1. CsCoAsO4 (I-4): ML-r2SCAN+U predicted E_g 3.38 eV